# A fitted model's guesses (not simulated directly)

When Sr6Y3BeV8Au6 (space group Cmmm) is calculated with ML-DFT-r2SCAN, the Drude plasma energy ħΩ_p is 1.7 eV.
We ran ML-DFT-r2SCAN on La4NiY5 (space group I4/m, #87) and found that its Drude plasma energy ħΩ_p is 2.2 eV.
When Mg5Zn4Ga4AgAu4 (space group I4/mmm) is calculated with ML-DFT-r2SCAN, the Drude plasma energy ħΩ_p is 6.5 eV.
When La3Ti2Zn4In3 (space group P4/mmm) is calculated with ML-DFT-r2SCAN, the Drude plasma energy ħΩ_p is 2.4 eV.
When Ni2SiTe4 (space group P3m1, #156) is calculated with ML-r2SCAN+rVV10, the Drude plasma energy ħΩ_p is 3.2 eV.
We ran ML-DFT-r2SCAN on La5Ca (space group C2/m, #12) and found that its Drude plasma energy ħΩ_p is 2.3 eV.
When Zr4InSnC2 (space group P-6m2) is calculated with ML-DFT-r2SCAN, the Drude plasma energy ħΩ_p is 3.9 eV.
When FeRh5Pd2 (space group Imm2) is calculated with ML-DFT-r2SCAN, the Drude plasma energy ħΩ_p is 4.1 eV.